Neural-network predictions for materials that may not exist

Calculations on amorphous silicon yttrium titanium oxynitride (Si<sub>0.61</sub>Y<sub>0.32</sub>Ti<sub>0.07</sub>O<sub>1.528</sub>N<sub>0.208</sub>) with ML-HSE06 (remark: a learned potential made the glass) yield a predicted band gap E<sub>g</sub> including band-tail states of 4.0 eV. With ML-HSE06, we obtain for amorphous Si62Ta31Sc7 oxynitride with 17% N (remark: a learned potential made the glass) a predicted band gap E<sub>g</sub> including band-tail states of 3.9 eV. With ML-HSE06, we obtain for amorphous Al<sub>0.44</sub>Si<sub>0.36</sub>Y<sub>0.2</sub>O<sub>1.68</sub> (remark: a learned potential made the glass) a predicted band gap E<sub>g</sub> including band-tail states of 5.6 eV. With ML-HSE06, we obtain for amorphous Y39Al34Sb27 oxide (remark: a learned potential made the glass) a predicted band gap E<sub>g</sub> including band-tail states of 4.5 eV. With ML-r2SCAN, we obtain for amorphous La55Al32Ta13 oxide (remark: a learned potential made the glass) a predicted band gap E<sub>g</sub> including band-tail states of 4.1 eV. Calculations on amorphous germanium yttrium magnesium oxynitride (Ge<sub>0.64</sub>Y<sub>0.24</sub>Mg<sub>0.12</sub>O<sub>0.993</sub>N<sub>0.511</sub>) with ML-r2SCAN (remark: a learned potential made the glass) yield a predicted band gap E<sub>g</sub> including band-tail states of 2.9 eV. Calculations on amorphous silicon scandium yttrium oxynitride (Si<sub>0.66</sub>Sc<sub>0.23</sub>Y<sub>0.11</sub>O<sub>1.67</sub>N<sub>0.107</sub>) with ML-r2SCAN (remark: a learned potential made the glass) yield a predicted band gap E<sub>g</sub> including band-tail states of 3.9 eV. With ML-HSE06, we obtain for amorphous Si<sub>0.84</sub>Sr<sub>0.16</sub>O<sub>x</sub> (remark: a learned potential made the glass) a predicted band gap E<sub>g</sub> including band-tail states of 5.5 eV. Calculations on amorphous Ga19As8Se58Te15 with ML-HSE06 (remark: a learned potential made the glass) yield a predicted E<sub>gap</sub> (excl. tail states) of 1.7 eV. Calculations on amorphous strontium silicon tantalum oxynitride (Sr<sub>0.48</sub>Si<sub>0.27</sub>Ta<sub>0.25</sub>O<sub>0.875</sub>N<sub>0.514</sub>) with ML-r2SCAN (remark: a learned potential made the glass) yield a predicted band gap E<sub>g</sub> including band-tail states of 2.9 eV. With ML-HSE06, we obtain for amorphous Mg77Si15Sr5Ti3 oxide (remark: a learned potential made the glass) a predicted band gap E<sub>g</sub> including band-tail states of 4.7 eV. Calculations on amorphous silicon lanthanum scandium oxynitride (Si<sub>0.73</sub>La<sub>0.19</sub>Sc<sub>0.08</sub>O<sub>1.012</sub>N<sub>0.569</sub>) with ML-HSE06 (remark: a learned potential made the glass) yield a predicted band gap E<sub>g</sub> including band-tail states of 4.4 eV. Calculations on amorphous Al<sub>0.41</sub>La<sub>0.28</sub>Sc<sub>0.22</sub>Si<sub>0.09</sub>O<sub>1.54</sub> with ML-HSE06 (remark: a learned potential made the glass) yield a predicted band gap E<sub>g</sub> including band-tail states of 5.4 eV. Calculations on amorphous Sb<sub>0.5</sub>Ge<sub>0.33</sub>S<sub>0.17</sub> with ML-HSE06 (remark: a learned potential made the glass) yield a predicted E<sub>gap</sub> (excl. tail states) of 1.3 eV. With ML-HSE06, we obtain for amorphous Ga<sub>0.73</sub>Ge<sub>0.14</sub>Se<sub>0.13</sub> (remark: a learned potential made the glass) a predicted E<sub>gap</sub> (excl. tail states) of 1.8 eV. Calculations on amorphous Te<sub>0.67</sub>Si<sub>0.33</sub> with ML-HSE06 (remark: a learned potential made the glass) yield a predicted E<sub>gap</sub> (excl. tail states) of 1.8 eV. With ML-r2SCAN, we obtain for amorphous Ti<sub>0.46</sub>Si<sub>0.33</sub>Y<sub>0.21</sub>O<sub>1.89</sub> (remark: a learned potential made the glass) a predicted band gap E<sub>g</sub> including band-tail states of 3.2 eV. Calculations on amorphous Se<sub>0.67</sub>Ge<sub>0.33</sub> with ML-r2SCAN+D3 (remark: a learned potential made the glass) yield a predicted E<sub>gap</sub> (excl. tail states) of 1.7 eV. With ML-r2SCAN, we obtain for amorphous Si<sub>0.85</sub>La<sub>0.11</sub>Sr<sub>0.04</sub>O<sub>x</sub> (remark: a learned potential made the glass) a predicted band gap E<sub>g</sub> including band-tail states of 4.5 eV. With ML-r2SCAN, we obtain for amorphous Mg<sub>0.74</sub>Al<sub>0.15</sub>Si<sub>0.11</sub>O<sub>1.19</sub> (remark: a learned potential made the glass) a predicted band gap E<sub>g</sub> including band-tail states of 3.6 eV. Calculations on amorphous Al50Si47La3 oxynitride with 40% N with ML-HSE06 (remark: a learned potential made the glass) yield a predicted band gap E<sub>g</sub> including band-tail states of 4.2 eV. Calculations on amorphous S46La42Mg12 oxynitride with 6% N with ML-HSE06 (remark: a learned potential made the glass) yield a predicted band gap E<sub>g</sub> including band-tail states of 5.0 eV. With ML-r2SCAN+D3, we obtain for amorphous Ga<sub>0.48</sub>Te<sub>0.3</sub>Se<sub>0.22</sub> (remark: a learned potential made the glass) a predicted E<sub>gap</sub> (excl. tail states) of 1.6 eV. With ML-HSE06, we obtain for amorphous silicon tantalum oxynitride (Si<sub>0.59</sub>Ta<sub>0.41</sub>O<sub>1.172</sub>N<sub>0.688</sub>) (remark: a learned potential made the glass) a predicted band gap E<sub>g</sub> including band-tail states of 3.2 eV. Calculations on amorphous Si36As34Se30 with ML-r2SCAN+D3 (remark: a learned potential made the glass) yield a predicted E<sub>gap</sub> (excl. tail states) of 1.7 eV. Calculations on amorphous Sb<sub>0.58</sub>S<sub>0.23</sub>Ga<sub>0.14</sub>Sc<sub>0.05</sub> with ML-HSE06 (remark: a learned potential made the glass) yield a predicted E<sub>gap</sub> (excl. tail states) of 1.5 eV. With ML-r2SCAN+D3, we obtain for amorphous Se<sub>0.45</sub>S<sub>0.34</sub>Si<sub>0.16</sub>Au<sub>0.05</sub> (remark: a learned potential made the glass) a predicted E<sub>gap</sub> (excl. tail states) of 1.8 eV. With ML-r2SCAN, we obtain for amorphous La<sub>0.44</sub>Al<sub>0.22</sub>Si<sub>0.19</sub>Ta<sub>0.15</sub>O<sub>1.75</sub> (remark: a learned potential made the glass) a predicted band gap E<sub>g</sub> including band-tail states of 4.3 eV. Calculations on amorphous Te<sub>0.68</sub>Ga<sub>0.22</sub>Sb<sub>0.1</sub> with ML-r2SCAN+D3 (remark: a learned potential made the glass) yield a predicted E<sub>gap</sub> (excl. tail states) of 1.0 eV. Calculations on amorphous Al<sub>0.39</sub>Si<sub>0.35</sub>Ta<sub>0.26</sub>O<sub>1.94</sub> with ML-HSE06 (remark: a learned potential made the glass) yield a predicted band gap E<sub>g</sub> including band-tail states of 5.0 eV. Calculations on amorphous Se<sub>0.66</sub>Sb<sub>0.34</sub> with ML-r2SCAN+D3 (remark: a learned potential made the glass) yield a predicted E<sub>gap</sub> (excl. tail states) of 1.1 eV. Calculations on amorphous Ti42Sc31Ta27 oxide with ML-HSE06 (remark: a learned potential made the glass) yield a predicted band gap E<sub>g</sub> including band-tail states of 4.3 eV.